Formula  Symmetry  System  Functional  Remark  Result
amorphous Al0.88Zr0.12O0.897N0.442  -  -  ML-r2SCAN+rVV10  a learned potential made the glass  density 3.49 g/cc
amorphous Zr32P15Hf34Se19  -  -  ML-r2SCAN with HSE06's shift  a learned potential made the glass; this method failed a lab check  estimated Tauc optical gap 2.90 eV
BaMoThN4  P21/m  -  ML-r²SCAN  -  hole mass 2.76 m0
Sc6CO5(110)  C2/m, no. 12  -  ML-PBEsol  -  vacuum work function 3.00 eV
Sc3HfPt4  I4/mmm  -  ML-r²SCAN  -  free-carrier plasma frequency 6.42 eV
MgSiO3  Cmcm, no. 63  -  ML-r2SCAN+rVV10  -  estimated band-gap energy 6.06 eV
Ga6O7F5  Cm, no. 8  -  ML-r2SCAN+U  -  electron effective mass m* 1.14 m0
Gd2BiO2(001)/IrF3(10-14) contact  -  -  ML-r2SCAN+rVV10 with HSE06 band edges  this method failed a lab check; 4f levels left out  E_c − E_F at the interface 2.12 eV
ZnMg14CaO16  Pmmm, no. 47  -  ML-r2SCAN, quasi-harmonic to first order  -  mean linear thermal expansion coefficient at 300 K from r2SCAN 11.0 ×10⁻⁶ K⁻¹
amorphous Si0.5Ba0.5O0.83N0.447  -  -  ML-r2SCAN+rVV10  a learned potential made the glass  per-atom formation energy -2.46 eV per atom
HfLu2Ca4O9  I4_1/a, no. 88  -  ML-r²SCAN  -  formation energy -3.52 eV per atom
ML phosphorene/Re(0001)  -  -  ML-r2SCAN+rVV10  -  unrelaxed work of adhesion 3.81 J/m2
Au5In2  C2/m, no. 12  -  ML-PBEsol  -  electron-phonon resistivity at 300 K 10.9 μΩ-cm
ZrO2/crystalline Hf3Al interface  -  -  ML-r²SCAN  a learned potential made the glass  unrelaxed W_sep 4.38 J/m2
WVO5  Pnma, no. 62  -  ML-r2SCAN+U  -  shear modulus of elasticity 42.6 GPa
Al2GeSe  I-42d, no. 122  Se_{Ge}  ML-HSE06  further charges may be stable  charge-state transition level (0/1+) referenced to the VBM 1.60 eV